compound; symmetry; case; theory; ionization energy [eV]
K10Zn9In4Ge3As6P12; C2/m; (10-1) surface; ML-r2SCAN+rVV10; 3.6
CsGaH3; C2/m; (100) surface; ML-r2SCAN; 4.2
C₂H₂K₂N₈O₅; Pnna, #52; (001)-oriented surface; ML-r2SCAN+rVV10; 6.1
CdZn2S3; Cmc21; (100) surface; ML-r2SCAN+rVV10; 6.5
AgBiOTe; P4/nmm; (101) surface; ML-r2SCAN; 4.3
silver antimony disulfide (AgSbS₂); Fd3̄m, #227; (111)-oriented surface; ML-r2SCAN; 4.7
sodium tetrathiophosphate (Na₃PS₄); P4̄2₁c, #114; (101)-oriented surface; ML-r2SCAN+rVV10; 4.6
AsLaS; Pnma, #62; (210)-oriented surface; ML-r2SCAN+D4; 4.3
F₆NaRb₂Sc; Fm3̄m, #225; (331)-oriented surface; ML-r2SCAN; 7.7
Li₃N₁₀Na₂Ta₅; C2, #5; (201̄)-oriented surface; ML-r2SCAN; 4.4
LaN₂Na₃; P3̄m1, #164; (101̄2)-oriented surface; ML-r2SCAN; 2.2
Ba₂Sb₆Sn₃; Pnma, #62; (102)-oriented surface; ML-r2SCAN+rVV10; 3.9
tungsten(IV) telluride (WTe₂); P6̄2c, #190; (0001)-oriented surface; ML-r2SCAN+D4; 4.9
Bi₂IrO₁₁SrZn₆; P1̄, #2; (023̄)-oriented surface; ML-r2SCAN; 3.9
NaLa(CO3)2; C2/c; (010) surface; ML-r2SCAN; 6.4
barium fluorogermanate (BaGeF₆); R3̄, #148; (011̄2)-oriented surface; ML-r2SCAN; 9.5
LaPO4; C2/c; (010) surface; ML-r2SCAN; 7.1
Nb₂O₉Ti₂; I4₁/amd, #141; (103)-oriented surface; ML-r2SCAN; 7.3
BeK₂SnTe₄; I4̄2m, #121; (100)-oriented surface; ML-r2SCAN+rVV10; 5.5
MnSnO2; P21/c; (100) surface; ML-r2SCAN; 4.6
GeMn₂Se₅; P1̄, #2; (001)-oriented surface; ML-r2SCAN+U; 5.7
Mg₃SSe₂; C2/c, #15; (001)-oriented surface; ML-r2SCAN; 5.8
sodium vanadium trioxide (NaVO₃); R3c, #161; (112̄0)-oriented surface; ML-r2SCAN+rVV10; 7.3
Mg2UN3; P3; (0001) surface; ML-r2SCAN+rVV10; 3.1